Task: estimate the ML-r²SCAN result for amorphous In–As–Te–Se (35 at.% In, 7 at.% As, 29 at.% Te and 29 at.% Se) (remark: a learned potential made the glass).
Answer: static dielectric constant 20

Task: estimate the ML-r²SCAN result for amorphous Ta0.64Ge0.23Ti0.13Ox (remark: a learned potential made the glass).
Answer: static dielectric constant 16

Task: estimate the ML-r²SCAN result for amorphous Si-B-Sr-O-N (cation ratio Si:B:Sr = 80:14:6, N/(N+O) = 0.59) (remark: a learned potential made the glass).
Answer: static dielectric constant 6.9

Q: What does ML-r²SCAN give for amorphous Al32Ge32B26Si10 oxide (remark: a learned potential made the glass)?
A: The static dielectric constant is 5.8.